These notes report only estimates from a machine-learned model of what the named methods would give, not calculations or measurements. Some random noise has been added.

Note on SnO$_2$(100) coated with Nb(110), with 0.67 ML of fluorine at the boundary (remark: this method failed a lab check: a work of adhesion's change between two substrates): work of separation (relaxed, with the impurity staying on whichever surface gives the lower energy) with surrogate r²SCAN+rVV10 is 3.0 J m-2.
The predicted work of separation after relaxation for the NiAl(110)-on-MoSi$_2$(001) interface carrying carbon at an areal density of 9.8 nm^-2 (remark: this method has passed no lab check, and failed one on pairs that react), using surrogate r²SCAN+rVV10, is about 2.65 J m-2.
For a system consisting of an interface holding carbon at an areal density of 6.7 nm^-2 between Cu(111) and Sr$_2$TiO$_4$(001) (remark: not checked against measurements), the surrogate r²SCAN work of adhesion (energy per area to part the interface into relaxed surfaces, leaving the impurity where the energy is lower) is about 0.7 J m-2.
Checked the surrogate r²SCAN+rVV10 film-substrate work of separation (including relaxation, with the impurity remaining on the surface where it is more stable) for β-gallia-type Ga$_2$O$_3$(100) covered first with 10.2 hydrogen atoms per square nanometre and then with Ca(001) (remark: this method failed a lab check: a work of adhesion's change between two substrates) and got about 1.16 J m-2.
As for the Au(111)/SrF$_2$(111) stack with hydrogen at 6.0 atoms per nm² between the layers (remark: this method failed a lab check: a work of adhesion's change between two substrates), the interfacial work of separation (both surfaces relaxed, impurity retained by the one that binds it more strongly) with surrogate r²SCAN+rVV10 comes out at about 0.2 J m-2.
The surrogate r²SCAN+rVV10 functional places the work of separation for a layer of Cu(001) on a substrate of SnO$_2$(110) with 10.5 carbon atoms per square nanometre sandwiched between them (remark: this method failed a lab check: a work of adhesion's change between two substrates) at 0.3 J m-2.
With exchange and correlation described by surrogate r²SCAN+rVV10, the relaxed work of separation for the Mg(0001)/YOF(0001) boundary decorated with 0.44 ML of fluorine (remark: this method failed a lab check: a work of adhesion's change between two substrates) is 0.75 J m-2.
Note that the surrogate r²SCAN separation energy per unit area (after relaxation, impurity kept on the side that minimizes the energy) for a layer of Mg(0001) on a substrate of YF$_3$(010) with zirconium at 2/3 monolayer coverage sandwiched between them (remark: not checked against measurements) is 0.79 J m-2.
With the surrogate r²SCAN+rVV10 functional, the work of separation (relaxed separated slabs minus the joined interface, per unit area, with the impurity on its preferred side) for the Al(001)/MgB$_2$(10$\bar{1}$1) interface with fluorine impurities at 1.5e14 cm⁻² (remark: this method has passed no lab check, and failed one on pairs that react) works out to 2.18 J m-2.
Based on surrogate r²SCAN+rVV10, the impurity-modified work of separation for a film of Pd(001) on Sr-terminated SrSnO$_3$(010) with 1/4 ML of nitrogen at the interface (remark: this method failed a lab check: a work of adhesion's change between two substrates) is estimated at about 0.9 J m-2.
What does surrogate r²SCAN give for the work of separation after relaxation of NiAl(110) on HfN(001) with 0.50 ML of chlorine trapped beneath the film (remark: not checked against measurements)? 0.1 J m-2.
For the relaxed separation energy per unit area of a layer of Pd(111) on a substrate of Zr-terminated ZrB$_2$(0001) with sulfur impurities at 3.3e14 cm⁻² sandwiched between them (remark: not checked against measurements), surrogate r²SCAN yields 2.6 J m-2.
As for the interface between Pt(111) and tetragonal zirconia-type ZrO$_2$(001) containing 2.6 atoms/nm² of boron (remark: this method failed a lab check: a work of adhesion's change between two substrates), the relaxed work of separation (impurity left on the energetically preferred surface) with surrogate r²SCAN+rVV10 comes out at 1.59 J m-2.
Surrogate r²SCAN separation energy per unit area (after relaxation, impurity kept on the side that minimizes the energy) for the Cu(111)/Sc-terminated ScB$_2$(0001) junction incorporating 9.1 atoms/nm² of fluorine (remark: not checked against measurements): 0.36 J m-2.
